Estimates for ideal, clean interfaces

We ran surrogate r2SCAN+rVV10 on cubic Rh(110) deposited on rhombohedral Bi2Te3(0001) (remark: this method failed a lab check: work of separation) and found that its work of separation W_sep is 2.3 J m⁻².
When cubic LaCd(100) deposited on cubic LiCl(100) is calculated with surrogate r2SCAN+rVV10 (remark: this method failed a lab check: work of separation), the work of separation W_sep is 0.46 J m⁻².
When P63/mcm Y5Si3(10-10) on Pm-3m Ni3Ge(110) is calculated with surrogate r2SCAN+rVV10, the work of separation W_sep is 4.25 J m⁻².
When cubic Mo(110) deposited on orthorhombic CoAsS(100) is calculated with surrogate r2SCAN+rVV10 (remark: this method failed a lab check: work of separation), the work of separation W_sep is 3.21 J m⁻².
When cubic RuAl(100) deposited on trigonal CaMg2As2(10-11) is calculated with surrogate r2SCAN+rVV10 (remark: this method failed a lab check: work of separation), the work of separation W_sep is 2.61 J m⁻².
We ran surrogate r2SCAN+rVV10 on cubic PdAs2(100) deposited on cubic TbAs(100) and found that its work of separation W_sep is 1.31 J m⁻².
We ran surrogate r2SCAN+rVV10 on a film of Ru(0001) on Mo2B(101) (remark: this method has passed no lab check, and failed one on pairs that react) and found that its work of separation W_sep is 5.1 J m⁻².
When a film of Ru(0001) on CdF2(110) is calculated with surrogate r2SCAN+rVV10 (remark: this method failed a lab check: a work of adhesion's change between two substrates), the work of separation W_sep is 1.41 J m⁻².
We ran surrogate r2SCAN+rVV10 on P63/mmc Ru(10-11) on Pnma Ni2Si(100) and found that its work of separation W_sep is 4.54 J m⁻².
We ran surrogate r2SCAN+rVV10 on a film of W(110) on WO3(−101) (remark: this method failed a lab check: a work of adhesion's change between two substrates) and found that its work of separation W_sep is 1.37 J m⁻².
We ran surrogate r2SCAN+rVV10 on Pm-3m TbMg(100) on I41/a SrZnF4(001) (remark: this method failed a lab check: work of separation) and found that its work of separation W_sep is 2.99 J m⁻².
When cubic TmNiSb(110) deposited on cubic SrS(100) is calculated with surrogate r2SCAN+rVV10, the work of separation W_sep is 0.87 J m⁻².
When I-4 Zr3Te(101) on P-1 Nb2Se9(010) is calculated with surrogate r2SCAN+rVV10 (remark: this method failed a lab check: work of separation), the work of separation W_sep is 3.09 J m⁻².
We ran surrogate r2SCAN+rVV10 on Pna21 ZnSiN2(100) on Fm-3m NaCl(100) and found that its work of separation W_sep is 0.51 J m⁻².
We ran surrogate r2SCAN+rVV10 on P-6m2 WC(10-11) on Pmn21 Cu2HgSiSe4(010) (remark: this method failed a lab check: work of separation) and found that its work of separation W_sep is 1.84 J m⁻².
We ran surrogate r2SCAN+rVV10 on hexagonal SrCuAs(10-10) deposited on monoclinic As2Se3(010) and found that its work of separation W_sep is 0.65 J m⁻².